Estimated by a model fitted to DFT

Within estimated HSE06, the interstitial F atom [+1] in Al2O3 (space group C2/m) (θ-phase) is found to have a kinetic barrier to long-range diffusion of 1.86 eV.

Within surrogate HSE06, interstitial S in charge state 0 in ZnTe (zinc-blende) is found to have a rate-limiting migration barrier of 0.64 eV.